Approximate values from a learned model for possibly hypothetical materials

Formula  Theory  Remark  Static dielectric constant
glassy In0.57Al0.18W0.14Ga0.11Ox  ML-r²SCAN  a learned potential made the glass  15
glassy Si0.58B0.2Sr0.14La0.08Ox  ML-r²SCAN  a learned potential made the glass  6.6
glassy Te0.9Bi0.1Ox  ML-r²SCAN  a learned potential made the glass  24
glassy Hf0.66Sr0.26Ba0.08Ox  ML-r²SCAN  a learned potential made the glass  16
glassy lead calcium oxide (Ca/(Pb+Ca) = 0.24)  ML-r²SCAN  a learned potential made the glass  17
glassy Te0.5Sb0.25Ge0.21Si0.04  ML-r²SCAN  a learned potential made the glass  35
glassy In0.48Ge0.3Ba0.22Ox  ML-r²SCAN  a learned potential made the glass  13
glassy Si0.52Y0.28W0.2Ox  ML-r²SCAN  a learned potential made the glass  8
glassy Zr0.45Si0.19La0.19Hf0.17Ox  ML-r²SCAN  a learned potential made the glass  19
glassy Al0.5La0.23Si0.21Hf0.06Ox  ML-r²SCAN  a learned potential made the glass  12
amorphous Ge13Te68Se19  ML-r²SCAN  a learned potential made the glass  26
amorphous Al69La14Zr14Si3 oxide  ML-r²SCAN  a learned potential made the glass  13
glassy Te0.52La0.4Al0.08Ox  ML-r²SCAN  a learned potential made the glass  17
glassy Nb0.6Ga0.4Ox  ML-r²SCAN  a learned potential made the glass  16
glassy Sc0.52Hf0.48Ox  ML-r²SCAN  a learned potential made the glass  20
glassy Bi0.88Si0.12Ox  ML-r²SCAN  a learned potential made the glass  24
glassy W0.55Hf0.45Ox  ML-r²SCAN  a learned potential made the glass  12
glassy Sn0.69Zr0.17Zn0.14Ox  ML-r²SCAN  a learned potential made the glass  16
amorphous Hf46Ti41Zr13 oxide  ML-r²SCAN  a learned potential made the glass  23
glassy S0.79Ge0.14Si0.07  ML-r²SCAN  a learned potential made the glass  5.1
amorphous Hf62Ni17Ti15Si6 oxide  ML-r²SCAN  a learned potential made the glass  18
glassy Ti0.83Ta0.15Nb0.02Ox  ML-r²SCAN  a learned potential made the glass  30
glassy Ta0.93Hf0.07Ox  ML-r²SCAN  a learned potential made the glass  19
amorphous Zn45Si23Ge18W14 oxide  ML-r²SCAN  a learned potential made the glass  9
amorphous Ta47Ca44Ti9 oxide  ML-r²SCAN  a learned potential made the glass  16
amorphous SiZrOxNy (Si:Zr = 58:42, O:N = 61:39)  ML-r²SCAN  a learned potential made the glass  13
glassy B0.6Mg0.24Si0.16Ox  ML-r²SCAN  a learned potential made the glass  5.0
glassy La0.65Hf0.23Bi0.12Ox  ML-r²SCAN  a learned potential made the glass  25
glassy silicon barium aluminum oxynitride (Si0.74Ba0.19Al0.07O1.335N0.293)  ML-r²SCAN  a learned potential made the glass  7.5
amorphous Hf67Nb24Ta9 oxide  ML-r²SCAN  a learned potential made the glass  20
glassy Hf0.64W0.2Ti0.16Ox  ML-r²SCAN  a learned potential made the glass  18
glassy Se0.5Ga0.25As0.21In0.04  ML-r²SCAN  a learned potential made the glass  13